Estimated by a model fitted to DFT

{"formula": "monoclinic HfO2", "sg": "P21/c", "case": "N on O's site next to N on O's site", "xc": "surrogate HSE06 hybrid DFT", "binding energy (positive if they attract) (N_O(+2) + N_O(+4) → N_O–N_O(+6)) [eV]": 1.37}
{"formula": "HfZrO4 (hafnium zirconate)", "sg": "Pc", "case": "Va_Hf-Ba_Zr associate, ordered alloy", "xc": "ML-estimated HSE06 hybrid DFT", "binding energy (positive if they attract) (Ba_Zr(-2) + v_Hf(-2) → Ba_Zr–v_Hf(-4)) [eV]": 1.16}
{"formula": "alpha-tin(II) oxide", "case": "Be_i-F_O associate", "xc": "surrogate HSE06 hybrid DFT", "binding energy (positive if they attract) (F_O(+1) + Be_i(+2) → F_O–Be_i(+3)) [eV]": -0.41}
{"formula": "Si (elemental silicon)", "case": "interstitial vanadium paired with a substitutional B impurity", "xc": "ML-estimated HSE06 hybrid DFT", "binding energy (positive if they attract) (B_Si(-1) + vanadium_i(+1) → B_Si–vanadium_i(0)) [eV]": 0.56}
{"formula": "GaN (gallium mononitride)", "case": "Ta_Ga-B_Ga associate", "xc": "ML-HSE06 hybrid DFT", "binding energy (positive if they attract) (B_Ga(0) + Ta_Ga(+1) → B_Ga–Ta_Ga(+1)) [eV]": 0.27}
{"formula": "α-quartz germanium(IV) oxide", "case": "H_i-Nb_Ge associate", "xc": "ML-estimated HSE06 hybrid DFT", "binding energy (positive if they attract) (Fermi level at mid-gap) [eV]": -0.56}
{"formula": "ZnO (zinc monoxide)", "case": "C_i-Ga_Zn associate", "xc": "estimated HSE06 hybrid DFT", "binding energy (positive if they attract) (Ga_Zn(+1) + C_i(+1) → Ga_Zn–C_i(+2)) [eV]": -0.62}
{"formula": "alpha-Al2O3", "sg": "R-3c", "case": "La on Al's site next to Ni on Al's site", "xc": "ML-predicted HSE06 hybrid DFT", "binding energy (positive if they attract) (La_Al(+1) + Ni_Al(+1) → La_Al–Ni_Al(+2)) [eV]": 0.51}
{"formula": "MgO", "sg": "Fm-3m", "case": "B on Mg's site next to Ni on Mg's site", "xc": "ML-predicted HSE06 hybrid DFT", "binding energy (positive if they attract) (B_Mg(+1) + Ni_Mg(+2) → B_Mg–Ni_Mg(+3)) [eV]": 0.34}
{"formula": "cubic boron monoarsenide", "sg": "F-43m", "case": "Na_B-Cd_B associate", "xc": "ML-predicted HSE06 hybrid DFT", "binding energy (positive if they attract) (Cd_B(-1) + Na_B(-1) → Cd_B–Na_B(-2)) [eV]": 0.03}
{"formula": "monoclinic gallium sesquioxide", "case": "Sr_Ga-Cd_Ga associate", "xc": "estimated HSE06 hybrid DFT", "binding energy (positive if they attract) (Cd_Ga(0) + Sr_Ga(0) → Cd_Ga–Sr_Ga(0)) [eV]": 0.39}
{"formula": "zinc-blende GaAs", "sg": "F-43m", "case": "Be on Ga's site next to F on As's site", "xc": "estimated HSE06 hybrid DFT", "binding energy (positive if they attract) (Fermi level at the valence band's top) [eV]": 1}
{"formula": "zinc-blende SiGe", "sg": "F-43m", "case": "Ni_i-Mg_Ge associate, ordered alloy", "xc": "ML-HSE06 hybrid DFT", "binding energy (positive if they attract) (between neutral defects) [eV]": 1.16}
{"formula": "anatase titanium(IV) oxide", "sg": "I41/amd", "case": "Cu_i-Va_O associate", "xc": "ML-HSE06 hybrid DFT", "binding energy (positive if they attract) (Fermi level at the conduction band's bottom) [eV]": 0.18}
{"formula": "CuAu-I ordered GaInAs2", "case": "Va_In-B_In associate, ordered alloy", "xc": "surrogate HSE06 hybrid DFT", "binding energy (positive if they attract) (Fermi level at mid-gap) [eV]": 0.07}
{"formula": "AlN (aluminium nitride)", "case": "Y_Al-As_N associate", "xc": "surrogate HSE06 hybrid DFT", "binding energy (positive if they attract) (between neutral defects) [eV]": -0.19}
{"formula": "4H-carborundum", "sg": "P63mc", "case": "W_C-Ag_Si associate", "xc": "ML-predicted HSE06 hybrid DFT", "binding energy (positive if they attract) (Ag_Si(-2) + W_C(+1) → Ag_Si–W_C(-1)) [eV]": 3.34}
{"formula": "quartz (silicon(IV) oxide)", "sg": "P3221", "case": "Hf_Si-B_Si associate", "xc": "ML-estimated HSE06 hybrid DFT", "binding energy (positive if they attract) (B_Si(+1) + Hf_Si(0) → B_Si–Hf_Si(+1)) [eV]": 0.59}
{"formula": "CdTe (cadmium(II) telluride)", "case": "H_i-Sb_Cd associate", "xc": "ML-predicted HSE06 hybrid DFT", "binding energy (positive if they attract) (Sb_Cd(+1) + H_i(+1) → Sb_Cd–H_i(+2)) [eV]": -0.11}
{"formula": "InP (indium monophosphide)", "case": "Mg_In-K_In associate", "xc": "ML-HSE06 hybrid DFT", "binding energy (positive if they attract) (between neutral defects) [eV]": 0.5}
{"formula": "zircon-type hafnium(IV) silicate", "case": "Y_Si-Ge_Si associate", "xc": "estimated HSE06 hybrid DFT", "binding energy (positive if they attract) (Ge_Si(0) + Y_Si(0) → Ge_Si–Y_Si(0)) [eV]": 0.08}
{"formula": "ZnSe (zinc monoselenide)", "case": "Zr_Zn-O_Se associate", "xc": "ML-estimated HSE06 hybrid DFT", "binding energy (positive if they attract) (Fermi level at the conduction band's bottom) [eV]": 0.48}
{"formula": "Ge (germanium)", "case": "K_i-K_i associate", "xc": "ML-HSE06 hybrid DFT", "binding energy (positive if they attract) (K_i(+1) + K_i(+1) → K_i–K_i(+2)) [eV]": -0.15}